According to ML-r2SCAN+rVV10, CdInSbTe (Cc) has an energy difference between the first and second conduction bands of 1.17 eV. At the ML-r2SCAN+rVV10 level, NaMn2Br5 (P2_1/c) shows an energy difference between the first and second conduction bands of 0.02 eV. At the ML-r2SCAN+rVV10 level, In17TeH21F (Cm) shows an energy difference between the first and second conduction bands of 0.35 eV. At the ML-r2SCAN+rVV10 level, niobium oxytrifluoride (P-42m) shows an energy difference between the first and second conduction bands of 0.06 eV. At the ML-r2SCAN+rVV10 level, NaLa2AgSn4Se8 (P-1) shows an energy difference between the first and second conduction bands of 0.22 eV. According to ML-DFT-r2SCAN, AcGaO3 (R-3c) has an energy difference between the first and second conduction bands of 1.74 eV. At the ML-DFT-r2SCAN level, Gd7TmGa8O24 (Cm) shows an energy difference between the first and second conduction bands of 0.28 eV. At the ML-r2SCAN+rVV10 level, CsAg2I3 (P-4m2) shows an energy difference between the first and second conduction bands of 1.28 eV. At the ML-r2SCAN+rVV10 level, HeBi2O3 (Fd-3m) shows an energy difference between the first and second conduction bands of 0.03 eV. At the ML-DFT-r2SCAN level, Rb2V4O11 (Pc) shows an energy difference between the first and second conduction bands of 0.04 eV. At the ML-DFT-r2SCAN level, Sr2Ca6CdO13 (P-1) shows an energy difference between the first and second conduction bands of 0.15 eV. According to ML-DFT-r2SCAN, praseodymium orthotantalate (Cmc2_1) has an energy difference between the first and second conduction bands of 0.07 eV. At the ML-DFT-r2SCAN level, ordered Hf0.25Ti0.75O2 (P-1) shows an energy difference between the first and second conduction bands of 0.04 eV. At the ML-r2SCAN+rVV10 level, KRbGa2Br4 (P2/m) shows an energy difference between the first and second conduction bands of 0.64 eV. According to ML-r2SCAN+U, YAmNb2O7 (I-4) has an energy difference between the first and second conduction bands of 0.15 eV. At the ML-r2SCAN+rVV10 level, Ba3PtTe2 (Immm) shows an energy difference between the first and second conduction bands of 0.36 eV. At the ML-r2SCAN+U level, SrNiTeO6 (P312) shows an energy difference between the first and second conduction bands of 0.37 eV. At the ML-DFT-r2SCAN level, K4UTePb4O12 (Pnma) shows an energy difference between the first and second conduction bands of 0.00 eV. At the ML-r2SCAN+rVV10 level, C5H3NO2 (P21/c) shows an energy difference between the first and second conduction bands of 0.00 eV. According to ML-DFT-r2SCAN, Ag4HfO4 (P-1) has an energy difference between the first and second conduction bands of 1.33 eV. At the ML-DFT-r2SCAN level, CuAsOSe (Pmc2_1) shows an energy difference between the first and second conduction bands of 0.21 eV. At the ML-DFT-r2SCAN level, LiSc(HPO4)2 (Cc) shows an energy difference between the first and second conduction bands of 0.02 eV. At the ML-r2SCAN+rVV10 level, NaSn3SbS5 (R3m) shows an energy difference between the first and second conduction bands of 0.39 eV. According to ML-DFT-r2SCAN, Th16Sb8Te8AsN7 (P3m1) has an energy difference between the first and second conduction bands of 0.18 eV.